Estimates from a network trained on simulations (not simulated directly):

We ran ML-HSE06 on C10H6FeN12 (space group P4/mmm) and found that its predicted band gap is 2.92 eV. We ran ML-r²SCAN on Au and Y on each other's sites in Y3Ga7Cu7Pt2Au3 (space group P23) (charge: 0) and found that its energy to exchange two nearby atoms is 1.99 eV. We ran ML-r2SCAN+D3 on amorphous S-Ge-Sb (44 at.% Ge and 10 at.% Sb, balance S) (remark: a learned potential made the glass) and found that its formation energy is -0.12 eV/atom. When dichlorobis(hydrazine)manganese(II) (MnN4H8Cl2) (space group C2/m) is calculated with ML-HSE06, the predicted band gap is 4.84 eV. When a-SiO2 with a crystalline W3Zr overlayer is calculated with ML-r²SCAN (remark: a learned potential made the glass; this method failed a lab check), the effective work function is 3.95 eV. When substitutional Bi on the Te site in Al2Te5 (space group C2/m) is calculated with ML-DD-RSH-CAM (remark: further charges may be stable), the transition level above valence band (0/-1) is 0.65 eV. When Ta6Nb9Se10S20 (space group P42/n) is calculated with ML-r2SCAN+rVV10, the shear modulus is 29.0 GPa. When MgHf2MnIr2Pt2 (space group P-4m2) is calculated with ML-r²SCAN, the formation energy is -0.91 eV per atom. We ran ML-r2SCAN with HSE06 band edges on interstitial H in BaP8 (space group P-1) (in the growth that favours it most) (remark: further charges may be stable) and found that its formation energy with Fermi level in mid gap is 1.13 eV. When Nb3AgBi3Ru2O16 (space group Fmmm) is calculated with ML-HSE06, the predicted band gap is 0.11 eV. We ran ML-r2SCAN+rVV10, quasi-harmonic to first order on Cs9PTe3 (space group Pm-3m) and found that its mean linear thermal expansion at 300 K by r2SCAN is 29.4 10⁻⁶/K. We ran ML-r2SCAN+rVV10 with HSE06 band edges on the K-ended KMgF3 (001)–Pd (001) interface and found that its electron barrier is 5.69 eV.